Approximate values: calculated results with some random noise added.

Approximate DFT-r2SCAN puts the highest transition state energy for dopant hopping for diffusion of Zn-site Ca via Zn vacancies in wurtzite zinc monoxide (P6₃mc, #186, q = -2) at 0.35 eV.
Question: For diffusion of Ni-site Co via Ni vacancies in fluorite-type nickel disilicide (Fm3̄m, #225) (remark: The final single points moved r2SCAN's barrier by +0.30 eV, so it depends on the k-points, or on which electronic state a run finds; In r2SCAN the search met a form with two or more host atoms on other elements' sites, 2.0 eV under the path's top; The r2SCAN search in 96 sites also met a path whose top is at only about 3.0 eV), what is the highest transition state energy for dopant hopping in approximate DFT-r2SCAN? Answer: 3.7 eV.
Evaluating the highest transition state energy for dopant hopping for diffusion of C-site O via C vacancies in diamond-cubic carbon (Fd3̄m, #227, q = -1, unpaired electrons: 3) (remark: The lowest form's or the saddle's largest moves, in the smaller cell and then in HSE06, add up to over 0.8 Å, so HSE06's value is less sure; If the spin changes on the way, to 1 unpaired electrons, the barrier in r2SCAN could be as low as 4.81 eV; If the spin changes on the way, to 1 unpaired electrons, the barrier in HSE06 could be as low as 5.16 eV) with approximate DFT-HSE06 gives 5.31 eV.
Modelling Ge migration by the vacancy mechanism in Ru (P63/mmc, hcp, on Ru's site, paired with a vacancy of Ru) with approximate DFT-r2SCAN, one finds that the highest transition state energy for dopant hopping is 0.38 eV.
At the approximate DFT-r2SCAN level, the highest transition state energy for dopant hopping for diffusion of Pt-site vanadium via Pt vacancies in fcc platinum (Fm3̄m, #225) (remark: In r2SCAN the guest polarises the host, so that the supercell has 14 Bohr magnetons at the lowest form, and 4 at the saddle) is about 1.0 eV.
The highest transition state energy for dopant hopping obtained with approximate DFT-r2SCAN for diffusion of O-site S via O vacancies in tetragonal tin(II) oxide (P4/nmm, #129, q = 0) (remark: The lowest form's or the saddle's largest moves, in the smaller cell and then in HSE06, add up to over 0.8 Å, so HSE06's value is less sure) is 0.88 eV.
Using approximate DFT-r2SCAN, we find that the highest transition state energy for dopant hopping for Sn migration by the vacancy mechanism in AlAs (F-43m, zinc-blende, on Al's site, paired with a vacancy of Al, charge -2) is about 2.5 eV.
Result for Ta migration by the vacancy mechanism in TiN (Fm-3m, rock-salt, on Ti's site, paired with a vacancy of Ti), approximate DFT-r2SCAN level, highest transition state energy for dopant hopping: about 5.0 eV.
Question: For diffusion of Hf-site Sc via Hf vacancies in monoclinic hafnium dioxide (P2₁/c, #14, q = -5) (remark: The guest and the vacancy have formal charges of one sign, so they may repel, and be kept together only by the definition), what is the highest transition state energy for dopant hopping in approximate DFT-HSE06? Answer: about 2.08 eV.
Result for diffusion of Si-site Sn via Si vacancies in 3C-carborundum (F4̄3m, #216, q = -1, unpaired electrons: 1) (remark: The final single points moved r2SCAN's barrier by -0.13 eV, so it depends on the k-points, or on which electronic state a run finds; At the lowest form or the saddle a carrier is only weakly bound, and spreads over much of the supercell), approximate DFT-HSE06 level, highest transition state energy for dopant hopping: 4.0 eV.
When diffusion of Mo-site Mn via Mo vacancies in bcc molybdenum (Im3̄m, #229) is treated with approximate DFT-r2SCAN, the highest transition state energy for dopant hopping is 1.06 eV.
For Hf migration by the vacancy mechanism in AlAs (F-43m, zinc-blende, on Al's site, paired with a vacancy of Al, charge -2), the highest transition state energy for dopant hopping expected from approximate DFT-r2SCAN is about 0.32 eV.
When diffusion of Hf-site W via Hf vacancies in monoclinic hafnium dioxide (P2₁/c, #14, q = -2) (remark: The r2SCAN search in the smaller supercell gave a path whose top lies 0.2 eV above this path's highest saddle in that same cell) is treated with approximate DFT-r2SCAN, the highest transition state energy for dopant hopping is 3.2 eV.
Modelling S migration by the vacancy mechanism in GaP (F-43m, zinc-blende, on P's site, paired with a vacancy of P, charge +2) (remark: The guest and the vacancy have formal charges of one sign, so they may repel, and be kept together only by the definition) with approximate DFT-r2SCAN, one finds that the highest transition state energy for dopant hopping is 2.39 eV.
At the approximate DFT-HSE06 level, the highest transition state energy for dopant hopping for diffusion of Si-site Se via Si vacancies in diamond-cubic elemental silicon (Fd3̄m, #227, q = +1, unpaired electrons: 1) (remark: The lowest form's or the saddle's largest moves, in the smaller cell and then in HSE06, add up to over 0.8 Å, so HSE06's value is less sure) is about 1.5 eV.
We report the approximate DFT-r2SCAN highest transition state energy for dopant hopping for diffusion of Ga-site Si via Ga vacancies in zinc-blende gallium monoarsenide (F4̄3m, #216, q = -2) as 2.37 eV.
We report the approximate DFT-r2SCAN highest transition state energy for dopant hopping for N migration by the vacancy mechanism in ZrSiO4 (I41/amd, zircon-type, on O's site, paired with a vacancy of O, charge +1) (remark: In r2SCAN a form with the empty site further from the guest, or the host further rearranged, lies up to 0.5 eV below the lowest compact form; The r2SCAN search in 96 sites also met a path whose top is at only about 1.8 eV) as about 2.46 eV.
